Rough figures, taken from calculations and perturbed at random

ferroelectric orthorhombic HfO2, Sr on the Hf site paired with Ta substituting for Hf
functional: approximate HSE06
remark: the host may rearrange around Sr_Hf–Ta_Hf(+2); the host may rearrange around Sr_Hf–Ta_Hf(+1)
transition level above valence band (+2/+1): 0.44 eV

alpha-quartz SiO2 (P3221), Hf atom occupying a Si site paired with Zr substituting for Si
functional: approximate HSE06
transition level above valence band (0/-1): 6.99 eV

wurtzite AlN, complex of Si replacing an Al atom and the Al vacancy
functional: approximate HSE06
transition level above valence band (+2/+1): 0.22 eV

bixbyite In2O3, single N atom replacing O and a single Hf atom replacing In side by side
functional: approximate HSE06
remark: Hf_In–N_O(+3) has rearranged away from the named sites
+3/+2 level relative to the VBM: 0.57 eV

rhombohedral LaAlO3, La vacancy
functional: approximate HSE06
transition level above valence band (+1/0): 0.13 eV

zinc-blende GaAs, Te on the As site paired with a H interstitial
functional: approximate HSE06
+2/0 charge-state transition energy above the VBM: 0.76 eV

4H-SiC (P63mc), Ge on Si's site next to Mg on Si's site
functional: approximate HSE06
thermodynamic +1/0 level above the valence band: 0.36 eV

alpha-Al2O3 (R-3c), Cl at a site normally held by O immediately neighbouring Zn substituting for Al
functional: approximate HSE06
remark: at or just beyond a band edge in HSE06
transition level above valence band (0/-2): 7.76 eV